GaS monolayer on a Td-WTe2 electrode by ML-r2SCAN+rVV10 with HSE06 band edges (remark: this method failed a lab check) -> barrier height ΦBn 1.09 eV
LaY15O24 (No. 5) by ML-r2SCAN -> static dielectric constant ε0 13.3
ordered MgTe0.5S0.5 (No. 122), point defect F_Te, at the chemical potential limit most favorable to the defect by ML-r2SCAN+rVV10 with HSE06 band edges (remark: further charges may be stable) -> defect formation energy at mid-gap 1.19 eV
SrEuGe2 (No. 62) by ML-r2SCAN -> plasma frequency 1.49 eV
Eu12Mn2Cl18O5 (No. 14) by ML-HSE06 -> predicted band gap 2.68 eV
P4/nmm BiOI(001) on Fm-3m SrS(100) by ML-r2SCAN+rVV10 with HSE06 band edges -> valence band offset ΔEv (positive if lower in SrS) -1.55 eV
orthorhombic BiNbO4 (010) contacted by hexagonal Tc (10-10) by ML-r2SCAN+rVV10 with HSE06 band edges (remark: this method failed a lab check) -> barrier height ΦBn 1.20 eV
La2ScSbO7 (No. 74) by ML-r2SCAN -> electronic dielectric permittivity εel (r2SCAN meta-GGA) 4.21
VNi4B6P2O21 (No. 2) by ML-r2SCAN+U and HSE06 -> electronic part of the relative permittivity (εel) 3.66
Cs2UO4 (No. 139) by ML-r2SCAN+rVV10 -> mh* 2.38 mₑ
AgAlRuS4 (I-4) by ML-GW (G0W0 from r2SCAN) -> predicted band gap 1.07 eV
bilayer YTe2Se by ML-r2SCAN+rVV10 (remark: this method failed a lab check) -> W_sep 0.387 J m⁻²